These calculated values have been blurred a little, so none is exact

Calculations on the Ti_Hf-N_O complex in baddeleyite-type HfO2 with approximate HSE yield a binding energy (positive if they attract) (between neutral defects) of 0.56 eV.
Calculations on B on Si's site next to interstitial H in 3C-SiC (F-43m) with approximate HSE yield a binding energy (positive if they attract) (between neutral defects) of 3.95 eV.